Al3 Fe1 Ir3 Rh6 Tc2 [F4̄3m] / ML-r²SCAN / predicted energy band gap 0.0 eV
Na6ZnTe4 [P63mc], at 300 K / ML-r2SCAN+rVV10 / lattice contribution to thermal conductivity in the isotopically pure limit 0.6 W/(m K)
pyrochlore La₂Zr₂O₇, Nb atom occupying a Zr lattice site / ML-HSE06 (remark: further charges may be stable) / (-/0) thermodynamic transition level above the valence band edge 4.6 eV
titanium gold phosphide TiAuP [P3] / ML-r²SCAN / plasma energy ħω_p 1.7 eV
Ni3Pt on amorphous ZrO2 with 7 O/nm² between them / ML-r²SCAN (remark: a learned potential made the glass; this method failed a lab check) / metal gate effective work function 5.7 eV
calcium indium gallium phosphide Ca₂In₇GaP₁₄ [F4̄3m] / ML-r²SCAN / low-frequency dielectric constant 19
junction between InAsP (P fraction 0.375) and InAsP (P fraction 0.0625), (001) orientation, at the in-plane lattice constant of InAs / ML-HSE06 with spin–orbit coupling (remark: this method failed a lab check) / conduction band step from InAs₀.₆₂₅P₀.₃₇₅ to InAs₀.₉₃₇₅P₀.₀₆₂₅ -0.1 eV
Sc-Ni-Ir compound ScNiIr₆ [P4/mmm] / ML-r²SCAN / shear modulus 145 GPa
zirconium tin silicide Zr₅SnSi₂ [I4/mcm] / ML-r²SCAN / bulk elastic modulus 124 GPa
amorphous Fe75Cu17Zr8 / ML-r²SCAN (remark: a learned potential made the glass) / energy of formation ΔEf 0.1 eV per atom
La-Zn-Rh-Au compound La₈ZnRh₂Au [P2/m] / ML-r²SCAN / E_f -0.5 eV per atom
amorphous Hf₀.₈Nb₀.₂O₂.₁/SiGe / ML-r2SCAN with hybrid band edges (remark: a learned potential made the glass; this method failed a lab check) / conduction-band offset ΔEc (Hf₀.₈Nb₀.₂O₂.₁ relative to SiGe) 1.3 eV